Machine-learning estimates (not simulated directly):

| Compound | Functional | Remark | Φ_Bn [eV] |
|---|---|---|---|
| ZrVSi on Si(001), with segregated Bi | ML-r2SCAN with HSE06 band edges | this method failed a lab check | 0.3 |
| NbPtSi/c-BN(110) | ML-r2SCAN with HSE06 band edges | this method failed a lab check | 3.0 |
| LaZn₄/germanium(111) | ML-r2SCAN with HSE06 band edges | this method failed a lab check | 0.5 |
| NbSn₂/diamond(111) | ML-r2SCAN with HSE06 band edges | this method failed a lab check | 4.0 |
| YPb3 on BeTe(110) | ML-r2SCAN with HSE06 band edges | this method failed a lab check | 1.6 |
| Zr₆FeAl₂/beryllium telluride (001) | ML-r2SCAN with HSE06 band edges | this method failed a lab check | 1.5 |
| HfOs on Si(001), with segregated P | ML-r2SCAN with HSE06 band edges | this method failed a lab check | 0.3 |
| niobium nitride/4H-SiC(0001) | ML-r2SCAN with HSE06 band edges | this method failed a lab check | 1.5 |
| RhGe on 3C-SiC(110) | ML-r2SCAN with HSE06 band edges | this method failed a lab check | 0.7 |
| vanadium/diamond(111) | ML-r2SCAN with HSE06 band edges | this method failed a lab check | 4.1 |
| Zr₂Ga/indium phosphide (100) | ML-r2SCAN with HSE06 band edges | this method failed a lab check | 0.3 |
| NbIr on InP(001) | ML-r2SCAN with HSE06 band edges | this method failed a lab check | 0.3 |